Within ML-r²SCAN with HSE06's shift, amorphous P$_{0.44}$Nb$_{0.29}$B$_{0.27}$O$_{x}$ (remark: a learned potential made the glass; this method failed a lab check) is found to have an estimated Tauc gap of 4.35 eV.

amorphous Al41Y30Si29 oxynitride with 50% N was studied in ML-r²SCAN with HSE06's shift (remark: a learned potential made the glass; this method failed a lab check), where its estimated Tauc gap equals 4.32 eV.

amorphous Al40Hf38Ba22 oxynitride with 65% N was studied in ML-r²SCAN with HSE06's shift (remark: a learned potential made the glass; this method failed a lab check), where its estimated Tauc gap equals 3.23 eV.

amorphous TaTiO$_{x}$ (Ta:Ti = 83:17) was studied in ML-r²SCAN with HSE06's shift (remark: a learned potential made the glass; this method failed a lab check), where its estimated Tauc gap equals 4.46 eV.

Within ML-r²SCAN with HSE06's shift, amorphous Ag18Ge20Sb20Se42 (remark: a learned potential made the glass; this method failed a lab check) is found to have an estimated Tauc gap of 0.61 eV.

amorphous Sn–Te–S (26 at.% Sn, 63 at.% Te and 11 at.% S) was studied in ML-r²SCAN with HSE06's shift (remark: a learned potential made the glass; this method failed a lab check), where its estimated Tauc gap equals 0.34 eV.

amorphous Sn–Ge–As–Se (15 at.% Sn, 8 at.% Ge, 29 at.% As and 48 at.% Se) was studied in ML-r²SCAN with HSE06's shift (remark: a learned potential made the glass; this method failed a lab check), where its estimated Tauc gap equals 1.03 eV.

amorphous Ge46Se25S29 was studied in ML-r²SCAN with HSE06's shift (remark: a learned potential made the glass; this method failed a lab check), where its estimated Tauc gap equals 1.11 eV.

Within ML-r²SCAN with HSE06's shift, amorphous Si$_{0.49}$Zn$_{0.22}$Sn$_{0.15}$W$_{0.14}$O$_{x}$ (remark: a learned potential made the glass; this method failed a lab check) is found to have an estimated Tauc gap of 4.41 eV.

amorphous Si-Ca-O-N (cation ratio Si:Ca = 80:20, N/(N+O) = 0.59) was studied in ML-r²SCAN with HSE06's shift (remark: a learned potential made the glass; this method failed a lab check), where its estimated Tauc gap equals 4.96 eV.

Within ML-r²SCAN with HSE06's shift, amorphous Hf59Bi41 oxynitride with 50% N (remark: a learned potential made the glass; this method failed a lab check) is found to have an estimated Tauc gap of 2.63 eV.

amorphous Si-Ca-O-N (cation ratio Si:Ca = 67:33, N/(N+O) = 0.52) was studied in ML-r²SCAN with HSE06's shift (remark: a learned potential made the glass; this method failed a lab check), where its estimated Tauc gap equals 4.97 eV.